Surrogate-model predictions

P2/c YTaO4 (001) on a Fm-3m MgS (100) substrate was studied in ML-r2SCAN+rVV10, where its work of separation equals 1.51 J/m².
Within ML-r2SCAN+rVV10, P63/mmc Hf3Al3C5 (0001) on a P-3m1 NiTe2 (0001) substrate is found to have a work of separation of 1.78 J/m².
Within ML-r2SCAN+rVV10, I4/mmm WSi2 (101) on a P-6m2 TaN (10-10) substrate is found to have a work of separation of 2.14 J/m².
Within ML-r2SCAN+rVV10, Pm-3m Cu3Au (100) on a P21 HfZrO4 (001) [ferroelectric hafnia (100)] substrate (remark: this method failed a lab check: work of separation) is found to have a work of separation of 1.31 J/m².
Within ML-r2SCAN+rVV10, Pnma Co2Si (001) on a P4/mmm TaRu (101) substrate is found to have a work of separation of 4.5 J/m².
Imm2 Cu2SnTe3(101) on Cmcm Fe3Al2Si4(010) was studied in ML-r2SCAN+rVV10, where its work of separation equals 1.94 J/m².
Within ML-r2SCAN+rVV10, Pm-3m AuZn (111) on a P63/mmc NiSb (10-11) substrate is found to have a work of separation of 2.37 J/m².
Pm-3m HoTl (111) on a Fm-3m Al (100) substrate was studied in ML-r2SCAN+rVV10, where its work of separation equals 1.9 J/m².
Within ML-r2SCAN+rVV10, P-4m2 CdZnTe2 (001) [zincblende (100)] on a R3m CsGeI3 (11-20) substrate is found to have a work of separation of 0.19 J/m².
I4/mmm TaNi2 (112) on a P63/mmc Ti3Al (10-10) substrate was studied in ML-r2SCAN+rVV10, where its work of separation equals 4.75 J/m².
Within ML-r2SCAN+rVV10, I4/mmm NbPd3(112) on Pm-3m YB6(111) is found to have a work of separation of 3.4 J/m².
Imm2 Cu2GeTe3 (101) on a P63/mcm Ti5Si3 (0001) substrate was studied in ML-r2SCAN+rVV10, where its work of separation equals 3.07 J/m².